Surrogate-model predictions

Within ML-r2SCAN+rVV10, Fm-3m Pt(110) on R-3m RbNdO2(10-14) (remark: this method failed a lab check: work of separation) is found to have a work of interfacial separation of 1.5 J/m2.

Within ML-r2SCAN+rVV10, Ti3InN(100) (Pm-3m) with an Ir(110) (Fm-3m) overlayer is found to have a work of interfacial separation of 5.3 J/m2.

Within ML-r2SCAN+rVV10, Pb(111) bonded to TaN-terminated TaN(0001) (ε-TaN type) (remark: this method has passed no lab check, and failed one on pairs that react) is found to have a work of separation (WoS) of 1.1 J/m2.

Rb2S(111) (Fm-3m) with a GaN(0001)A (P6_3mc) overlayer was studied in ML-r2SCAN+rVV10, where its work of interfacial separation equals 0.5 J/m2.